orthorhombic NiSi (011)/rhombohedral RbSmS2 (0001)
functional: ML-r2SCAN+rVV10 with HSE06 band edges
remark: this method failed a lab check; 4f levels left out
Schottky barrier Φn: 2.85 eV

NaLiAl2Zn6In4Te16 (I-4), Na vacancy, in the growth that favours it most
functional: ML-r2SCAN+rVV10 with HSE06 band edges
remark: further charges may be stable
ΔHf (EF = E_VBM + Eg/2): 0.16 eV